formula; space group; functional; remark; result
NaICl4; C2/c; ML-r2SCAN+rVV10; -; electron band mass 2.56 mₑ
Pnma Co2Si(001) on I-42m Cu2CdGeTe4(001); -; ML-r2SCAN+rVV10; this method failed a lab check; work of interfacial separation 1.68 J m-2